Machine-learning estimates, not calculations

Compound & Space group & Case & Method & Remark & Result \\
\hline
Cu₂O & Pn3̄m, #224 & substitutional C impurity at the O site adjacent to vanadium in an interstitial position & ML-predicted HSE06 & shallow levels aren't counted & transition level below conduction band (+1/0) 1.08 eV \\
wurtzite GaN & P63mc & Ti occupying one Ga site with Sn substituting for Ga as its nearest neighbour & ML-estimated HSE06 & shallow levels aren't counted & transition level below conduction band (+2/+1) 0.81 eV \\
monoclinic ZrO2 & - & complex of a Ba_Zr substitution and a H_i interstitial & ML-predicted HSE06 & shallow levels aren't counted & E_C − ε(+2/+1) 4.69 eV \\
monoclinic HfO2 & - & Y on Hf's site next to a vacancy of Hf & surrogate HSE06 & shallow levels aren't counted & transition level below conduction band (-3/-5) 3.27 eV \\
α-Al2O3 & R-3c & As_O-Te_O pair & ML-estimated HSE06 & shallow levels aren't counted & +1/0 thermodynamic level below the CBM 4.76 eV \\
InGaZnO4 & P2/m & Fe occupying one In site paired with the Fe-on-Zn substitution at nearest-neighbour distance, an ordered alloy & ML-predicted HSE06 & shallow levels aren't counted & CBM-referenced depth of ε(+1/0) 0.78 eV \\
rhombohedral LaAlO3 & - & nearest-neighbour pair of C on the Al sublattice and one Cd atom in place of a host La atom & estimated HSE06 & shallow levels aren't counted & +2/+1 level below the conduction band minimum 4.86 eV \\
beta-Si3N4 & - & nearest-neighbor pair of interstitial H and interstitial C & surrogate HSE06 & shallow levels aren't counted & depth of the +2/+1 level below the CBM 5.31 eV \\
HfZrO4 & Pc & Be_Zr-C_Hf complex, an ordered alloy & ML-predicted HSE06 & shallow levels aren't counted & +1/0 transition level relative to the CBM (downward) 4.48 eV \\
wurtzite AlN & P63mc & nearest-neighbour pair of Mn occupying one Al site and K on the Al sublattice & ML-estimated HSE06 & shallow levels aren't counted & depth of the 0/-1 level below the CBM 3.83 eV \\
4H-SiC & P63mc & Zn substituting for C next to one Cu atom in an interstitial position & ML-estimated HSE06 & shallow levels aren't counted & E_C − ε(+1/0) 2.37 eV \\